Machine-learning estimates for materials that may not exist (not first-principles results)

1. Al2SiSe (space group I-42d), As on Se's site: ML-r²SCAN with HSE06 band edges (remark: further charges may be stable) (0/-1) acceptor level above the valence band 0.25 eV
2. trigonal Sc8Zr3KN9 (space group P-3m1, trigonal): ML-r²SCAN E_form -1.80 eV per atom
3. amorphous Hf0.9La0.1O1.95 on GaN: ML-r²SCAN with hybrid band edges (remark: a learned potential made the glass; this method failed a lab check) barrier height for electrons going from the semiconductor to the insulator 1.88 eV
4. VB (111)/K (110) interface: ML-r²SCAN+rVV10 (remark: this method failed a lab check) work of separation 1.16 J m⁻²
5. Hf2OsMg (space group P4/mmm): ML-r²SCAN bulk modulus B 122 GPa
6. amorphous Zn56Sn38Ir6 oxide: ML-r²SCAN+rVV10 (remark: a learned potential made the glass) gravimetric density 6.32 g/cm³
7. Fm-3m PbSe (100)/Fm-3m CsF (100): ML-r²SCAN+rVV10 (remark: this method failed a lab check) work of separation 0.35 J m⁻²
8. Ba0.5Ca0.5HfO3/AgNbO3 on PrScO3(001): an ML model of a dielectric-dependent hybrid + SOC (remark: this method failed a lab check) barrier height for holes going from the first layer to the second layer -1.24 eV
9. MgF2 (100)/Cd (0001) interface: ML-r²SCAN+rVV10 with HSE06 band edges n-type Schottky barrier 1.87 eV
10. P-6m2 NbN (10-10)/Pnma LaAsTe (001): ML-r²SCAN+rVV10 (remark: this method failed a lab check) work of separation 1.03 J m⁻²
11. amorphous Si84Zr9Al7 oxynitride with 36% N: ML-r²SCAN+rVV10 (remark: a learned potential made the glass) gravimetric density 2.91 g/cm³
12. amorphous Ge8As61Te6Se25: ML-HSE06 (remark: a learned potential made the glass) estimated E_g (without band tails) 1.76 eV